Estimated by a model fitted to DFT

* β-YF3-type YF$_{3}$(111)/NiAl(110) interface: ML-predicted r2SCAN+rVV10 (remark: this method failed a lab check: a work of adhesion's change between two substrates) interfacial cleavage energy 0.66 J m-2
* CaZn$_{2}$As$_{2}$(0001) [P$\bar{3}$m1] on top of Al$_{2}$O$_{3}$(0001) [R$\bar{3}$c]: ML-predicted r2SCAN+rVV10 work of separation (WoS) 1.03 J m-2
* Pt(100) [Fm$\bar{3}$m] on top of Ba$_{3}$As$_{2}$O$_{8}$(01$\bar{1}$5) [R$\bar{3}$m]: ML-predicted r2SCAN+rVV10 (remark: this method failed a lab check: work of separation) work of separation (WoS) 1.05 J m-2
* RuP$_{2}$(010) [Pnnm] on top of MgTiO$_{3}$(0001) [R$\bar{3}$]: ML-predicted r2SCAN+rVV10 work of separation (WoS) 0.48 J m-2
* Ge(100) [Fd$\bar{3}$m] on top of SrF$_{2}$(110) [Fm$\bar{3}$m]: ML-predicted r2SCAN+rVV10 work of separation (WoS) 0.47 J m-2
* Hf(0001) [P6$_{3}$/mmc] on top of Pd$_{4}$S(001) [P$\bar{4}$2$_{1}$c]: ML-predicted r2SCAN+rVV10 work of separation (WoS) 5 J m-2
* YB$_{4}$(110) [P4/mbm] on top of Ca(111) [Fm$\bar{3}$m]: ML-predicted r2SCAN+rVV10 work of separation (WoS) 3.31 J m-2
* I4/mmm VNi3(101) on P42/nmc HgI2(001): ML-predicted r2SCAN+rVV10 (remark: this method failed a lab check: work of separation) work of separation (WoS) 2.17 J m-2
* Pd$_{5}$B$_{2}$(100) [C2/c] on top of SnO$_{2}$(100) [P4$_{2}$/mnm]: ML-predicted r2SCAN+rVV10 (remark: this method failed a lab check: work of separation) work of separation (WoS) 1.79 J m-2
* Li(110) [Im$\bar{3}$m] on top of DyH$_{2}$(111) [Fm$\bar{3}$m]: ML-predicted r2SCAN+rVV10 work of separation (WoS) 0.97 J m-2
* calcium hexaboride-type LaB$_{6}$(111)/Be(0001) interface: ML-predicted r2SCAN+rVV10 (remark: this method has passed no lab check, and failed one on pairs that react) interfacial cleavage energy 2.16 J m-2
* PtSi(011) [Pnma] on top of SrZnO$_{2}$(100) [Pnma]: ML-predicted r2SCAN+rVV10 (remark: this method failed a lab check: work of separation) work of separation (WoS) 1.99 J m-2
* FeNi$_{3}$(111) [Pm$\bar{3}$m] on top of Cs$_{2}$O(0001) [R$\bar{3}$m]: ML-predicted r2SCAN+rVV10 (remark: this method failed a lab check: work of separation) work of separation (WoS) 0.67 J m-2
* RuAl(111) [Pm$\bar{3}$m] on top of Ba$_{2}$TiO$_{4}$(001) [P2$_{1}$/c]: ML-predicted r2SCAN+rVV10 (remark: this method failed a lab check: work of separation) work of separation (WoS) 1.12 J m-2
* IrO$_{2}$(100) [P4$_{2}$/mnm] on top of Pd$_{13}$Te$_{3}$(111) [Fd$\bar{3}$m]: ML-predicted r2SCAN+rVV10 work of separation (WoS) 2.07 J m-2
* Pb(111) on TaN-ended Ta2N(11−21) (ε-Fe2N structure): ML-predicted r2SCAN+rVV10 (remark: this method has passed no lab check, and failed one on pairs that react) interfacial cleavage energy 1.96 J m-2
* Ho(0001) [P6$_{3}$/mmc] on top of PdSb$_{2}$(111) [Pa$\bar{3}$]: ML-predicted r2SCAN+rVV10 work of separation (WoS) 3.28 J m-2
* PtGe(011) [Pnma] on top of MgS(100) [Fm$\bar{3}$m]: ML-predicted r2SCAN+rVV10 (remark: this method failed a lab check: work of separation) work of separation (WoS) 0.47 J m-2
* R-3c GaF3(10-14) on I41/a HfGeO4(001): ML-predicted r2SCAN+rVV10 work of separation (WoS) 1.39 J m-2
* P63/mmc YCuO2(11-22) on Pca21 PtGeSe(010): ML-predicted r2SCAN+rVV10 work of separation (WoS) 0.92 J m-2
* P41212 TeO2(110) on C2/c Nb2O5(111): ML-predicted r2SCAN+rVV10 work of separation (WoS) 0.9 J m-2
* Sr$_{3}$GaN$_{3}$(0001) [P6$_{3}$/m] on top of TlSbTe$_{2}$(0001) [R$\bar{3}$m]: ML-predicted r2SCAN+rVV10 work of separation (WoS) 0.44 J m-2
* Pna21 MgGeN2(010) on P-3m1 Cs2PtC2(10-10): ML-predicted r2SCAN+rVV10 work of separation (WoS) 0.51 J m-2
* SiTe$_{2}$(01$\bar{1}$1) [P$\bar{3}$m1] on top of FeS$_{2}$(100) [Pa$\bar{3}$]: ML-predicted r2SCAN+rVV10 (remark: this method failed a lab check: work of separation) work of separation (WoS) 0.88 J m-2